Surrogate-model predictions

Q: What does estimated r²SCAN+rVV10 give for Sn(100) on PdSi(111) (MnP structure) (remark: this method has passed no lab check, and failed one on pairs that react)?
A: The ideal work of separation is 1.5 J m-2.

Q: What does estimated r²SCAN+rVV10 give for Ag(001) on LiAlO2(100) (remark: this method failed a lab check: a work of adhesion's change between two substrates)?
A: The ideal work of separation is 0.5 J m-2.

Task: estimate the estimated r²SCAN+rVV10 result for cubic NdSb(100) on top of tetragonal MgF2(110) (remark: this method failed a lab check: work of separation).
Answer: ideal work of separation 0.5 J m-2

Q: What does estimated r²SCAN+rVV10 give for cubic Co2FeAl(110) on top of monoclinic Pd5B2(100)?
A: The ideal work of separation is 3.6 J m-2.

Task: estimate the estimated r²SCAN+rVV10 result for cubic Cr(100) on top of cubic Li3NbO4(100) (remark: this method failed a lab check: work of separation).
Answer: ideal work of separation 2.2 J m-2

Task: estimate the estimated r²SCAN+rVV10 result for Pnma Co2Si(100) on I41/amd MoB(001).
Answer: ideal work of separation 5.2 J m-2

Task: estimate the estimated r²SCAN+rVV10 result for P4/nmm PaAs2(001) on F-43m SiC(100) (remark: this method failed a lab check: work of separation).
Answer: ideal work of separation 2.9 J m-2

Q: What does estimated r²SCAN+rVV10 give for monoclinic Ga4GeO8(001) on top of cubic Cu3TaTe4(100)?
A: The ideal work of separation is 0.6 J m-2.

Q: What does estimated r²SCAN+rVV10 give for cubic Cu(100) on top of hexagonal WB2(0001)?
A: The ideal work of separation is 4.5 J m-2.

Task: estimate the estimated r²SCAN+rVV10 result for Pm-3m TmIn3(100) on F-43m AgI(110) (remark: this method failed a lab check: work of separation).
Answer: ideal work of separation 1 J m-2

Q: What does estimated r²SCAN+rVV10 give for trigonal Ta2N(0001) on top of cubic Fe3O4(111)?
A: The ideal work of separation is 4.1 J m-2.

Q: What does estimated r²SCAN+rVV10 give for cubic NdMg2(110) on top of rhombohedral RbLuSe2(10-14) (remark: this method failed a lab check: work of separation)?
A: The ideal work of separation is 0.8 J m-2.

Task: estimate the estimated r²SCAN+rVV10 result for hexagonal VB2(10-11) on top of hexagonal MoS2(0001) (remark: this method failed a lab check: work of separation).
Answer: ideal work of separation 0.5 J m-2

Q: What does estimated r²SCAN+rVV10 give for tetragonal Zr2Si(211) on top of hexagonal CdSe(10-10) (remark: this method failed a lab check: work of separation)?
A: The ideal work of separation is 1.7 J m-2.

Q: What does estimated r²SCAN+rVV10 give for cubic Nb3Sn(110) on top of cubic TiW(110) [bcc (110)]?
A: The ideal work of separation is 4.7 J m-2.

Q: What does estimated r²SCAN+rVV10 give for hexagonal Ti3Al(10-10) on top of rhombohedral PdCoO2(01-15)?
A: The ideal work of separation is 5.2 J m-2.